Within ML-HSE06 + spin-orbit coupling, the Ge/Al0.125Ga0.875As0.9375Sb0.0625 heterojunction (substrate: GaAs(110)) (remark: this method failed a lab check) is found to have a valence band lineup (first layer measured from the second layer) of 0.55 eV. In0.1875Al0.1875Ga0.625N/In0.3125Al0.3125Ga0.375N on ZnO(10−10) was studied in ML-HSE06 + spin-orbit coupling (remark: this method failed a lab check), where its valence band lineup (first layer measured from the second layer) equals -0.06 eV. Within ML-HSE06 + spin-orbit coupling, the Sn/SiGe (Ge fraction 0.25) heterojunction (substrate: Si0.25Ge0.75(001)) (remark: this method failed a lab check) is found to have a valence band lineup (first layer measured from the second layer) of 0.67 eV. Within ML-HSE06 + spin-orbit coupling, GaAs/In0.3125Ga0.6875As0.5P0.5 on GaP(001) (remark: this method failed a lab check) is found to have a valence band lineup (first layer measured from the second layer) of 0.17 eV. Within ML-HSE06 + spin-orbit coupling, the InGaAs (In fraction 0.375)/In0.4375Al0.5625As0.375P0.625 heterojunction (substrate: Al0.25Ga0.75Sb(001)) (remark: this method failed a lab check) is found to have a valence band lineup (first layer measured from the second layer) of 0.42 eV. Within ML-HSE06 + spin-orbit coupling, In0.125Al0.8125Ga0.0625As0.4375P0.5625/Al0.75Ga0.25P on AlAs0.5P0.5(001) (remark: this method failed a lab check) is found to have a valence band lineup (first layer measured from the second layer) of 0.18 eV. Within ML-HSE06 + spin-orbit coupling, the Hg0.1875Zn0.8125S0.125Te0.875/InGaP (In fraction 0.625) heterojunction (substrate: GaSb(110)) (remark: this method failed a lab check) is found to have a valence band lineup (first layer measured from the second layer) of 0.08 eV. In0.6875Al0.3125As0.0625Sb0.9375/MgSe0.3125Te0.6875 on CdTe(110) was studied in ML-HSE06 + spin-orbit coupling (remark: this method failed a lab check), where its valence band lineup (first layer measured from the second layer) equals 1.46 eV. Within ML-HSE06 + spin-orbit coupling, the AlP/In0.0625Al0.4375Ga0.5As heterojunction (substrate: GaAs(001)) (remark: this method failed a lab check) is found to have a valence band lineup (first layer measured from the second layer) of -0.71 eV. In0.1875Ga0.8125As0.5625P0.4375/Al0.25Ga0.75As0.625Sb0.375 on GaAs(110) was studied in ML-HSE06 + spin-orbit coupling (remark: this method failed a lab check), where its valence band lineup (first layer measured from the second layer) equals -0.62 eV. Within ML-HSE06 + spin-orbit coupling, the InGaAs (In fraction 0.4375)/InAlAs (In fraction 0.3125) heterojunction (substrate: AlAs(001)) (remark: this method failed a lab check) is found to have a valence band lineup (first layer measured from the second layer) of 0.40 eV. Within ML-HSE06 + spin-orbit coupling, the GaAs/In0.3125Al0.5Ga0.1875P heterojunction (substrate: AlAs0.8125P0.1875(001)) (remark: this method failed a lab check) is found to have a valence band lineup (first layer measured from the second layer) of 0.75 eV. Within ML-HSE06 + spin-orbit coupling, the InP/In0.0625Ga0.9375As0.375Sb0.625 heterojunction (substrate: InP(001)) (remark: this method failed a lab check) is found to have a valence band lineup (first layer measured from the second layer) of -0.97 eV. Within ML-HSE06 + spin-orbit coupling, the GaP/Cd0.4375Mg0.5625S0.4375Se0.5625 heterojunction (substrate: MgSe(001)) (remark: this method failed a lab check) is found to have a valence band lineup (first layer measured from the second layer) of 1.34 eV. Within ML-HSE06 + spin-orbit coupling, Al0.8125Ga0.1875As/In0.1875Ga0.8125As0.25P0.75 on Zn0.625Cd0.375Se(001) (remark: this method failed a lab check) is found to have a valence band lineup (first layer measured from the second layer) of -0.23 eV. Within ML-HSE06 + spin-orbit coupling, the AlAs/InAlP (In fraction 0.75) heterojunction (substrate: AlAs0.25Sb0.75(001)) (remark: this method failed a lab check) is found to have a valence band lineup (first layer measured from the second layer) of 0.11 eV.